Learned estimates of DFT results for known or invented materials (not first-principles results).

| crystal | method | remark | dens. [g/cm³] |
|---|---|---|---|
| amorphous Ti77Al23 | ML-r2SCAN | a learned potential made the glass | 4.20 |